According to ML-r2SCAN, from the Fermi surface, As2O5Sc10Te5 (P63/mmc) has a directionally averaged Drude plasma energy of 2.06 eV.
At the ML-r2SCAN+U+rVV10 level, the (10-1) surface plane of CuNb2O9Sr3 (C2/m) shows a VBM depth below vacuum of 5.71 eV.
At the ML-r2SCAN level, HHfPt (P63/mmc) shows an estimated band gap of 0.00 eV.
At the ML-r2SCAN+rVV10 level, Sr(111) on Si3N4(10−10) (β-silicon nitride structure) (remark: this method failed a lab check) shows a reversible work per unit area to separate the interface into two free surfaces of 2.42 J m⁻².
At the ML-r2SCAN+rVV10 level, P3121 AlAsO4(0001) on a P42/mnm GeO2(100) substrate (remark: this method failed a lab check) shows a work per unit area to separate the interface into two free surfaces of 0.66 J m⁻².
At the ML-r2SCAN+rVV10 with HSE06 band edges level, the I4/mcm Zr2Si(211)/P-4m2 Ga2AsP(100) [zincblende (110)] interface (remark: this method failed a lab check) shows an n-type Schottky barrier height of 0.91 eV.
At the ML model of the study of a defect (r2SCAN+rVV10, against HSE06's band edges) level, an interstitial H atom (H_i) in HgMgSe4Zn2 (I-42m) (remark: further charges may be stable) shows an energy of formation of the defect with the Fermi energy at the gap centre, in the growth limit that favours it of 1.43 eV.
According to ML-r2SCAN+rVV10, P42/nmc ZrO2(001) on P2/c ZnWO4(110) (remark: this method failed a lab check) has a work per unit area to separate the interface into two free surfaces of 1.52 J m⁻².
At the ML-r2SCAN+U level, Cu5O4Tl3 (P2221) shows an estimated band gap of 1.18 eV.
At the ML-r2SCAN level, the (100) surface plane of Al3AuNd (I4mm) shows an E_vac − EF of 4.10 eV.
At the ML-r2SCAN+U level, the (010) surface of AgMn2(PO4)2 (P-1) shows a specific surface energy of 0.54 J m⁻².
At the ML-r2SCAN+rVV10 level, BaZnSe2 (Pnma) shows an average linear thermal expansion coefficient at 300 K of 16.9 ppm/K.